Neural-network predictions for real and hypothetical materials (not calculations)

Pt3Ti2Y (P4/mmm) by ML-r2SCAN => E_form -1.03 eV per atom
Ni4SrGe4 (I4/m) by ML-r2SCAN => E_form -0.34 eV per atom
SnOF2 (Pnna) by ML-r2SCAN => E_form -2.29 eV per atom
Ru2Pd9Ni4Sc2Y (R3) by ML-r2SCAN => E_form -0.37 eV per atom
Cu7Fe21Si3Ge9 (P-31m) by ML-r2SCAN+rVV10 => E_form -0.03 eV per atom
AgNa4F5 (R-3m) by ML-r2SCAN+rVV10 => E_form -2.62 eV per atom
Hg6ZrPuRb2Se3S4 (I-4m2) by ML-r2SCAN+rVV10 => E_form -0.88 eV per atom
ZnI2 (P-3m1) by ML-r2SCAN+rVV10 => E_form -0.58 eV per atom